SiO2/HfO2 (amorphous, oxide dipole layer with Nd/Sc = 50/50, Nd + Sc dose: 3.6×10¹⁴ atoms/cm²) | ML-r²SCAN (remark: a learned potential made the glass; this method failed a lab check; the HfO2 is largely crystalline) | gate threshold voltage shift -0.381 V
amorphous SiO2/HfO2 with a mixed-oxide dipole layer (75% Al, 25% Pb) | ML-r²SCAN (remark: a learned potential made the glass; this method failed a lab check; the HfO2 is largely crystalline) | gate threshold voltage shift -0.209 V
SiO2/HfO2 (amorphous, oxide dipole layer with Rb/Po = 50/50, Rb + Po dose: 10.9×10¹⁴ atoms/cm²) | ML-r²SCAN (remark: a learned potential made the glass; this method failed a lab check; the HfO2 is largely crystalline) | gate threshold voltage shift -1.518 V
amorphous SiO2/HfO2 with a mixed-oxide dipole layer (75% Yb, 25% Sn) | ML-r²SCAN (remark: a learned potential made the glass; this method failed a lab check; the HfO2 is largely crystalline) | gate threshold voltage shift -0.196 V